In place of calculations or measurements, all entries below give a machine-learned model's estimate of what the named method would yield. Some random noise has been added.

With the ML-r2SCAN+rVV10 functional, the relaxed work of separation for Ru(0001) bonded to BaSO4(100) with 5.8 Cl atoms per square nanometre in between (remark: this method failed a lab check: a work of adhesion's change between two substrates) works out to 0.4 J/m².
Method: ML-r2SCAN+rVV10; property: work of separation after relaxation; structure: an interface holding an amount of F equivalent to 0.19 ML between Ir(111) and baddeleyite-structured ZrO2(111) (remark: this method failed a lab check: a work of adhesion's change between two substrates); value: 1.47 J/m².
Here the work of separation for the La(111)/Ti2N(101) boundary decorated with F at an areal density of 2.6 nm^-2 (remark: this method has passed no lab check, and failed one on pairs that react) is given by ML-r2SCAN+rVV10 as 2.1 J/m².
Evaluating the work of separation (relaxed separated slabs minus the joined interface, per unit area, with the impurity on its preferred side) for Tl(0001) on β-gallia-structured Ga2O3(100) with 2.1e14 H atoms per square centimetre between them (remark: not checked against measurements) with ML-r2SCAN meta-GGA gives 0.4 J/m².
With exchange and correlation described by ML-r2SCAN meta-GGA, the relaxed work of separation for Sn(100) on LiF(001) with 0.62 ML of H between them (remark: not checked against measurements) is about 0.1 J/m².
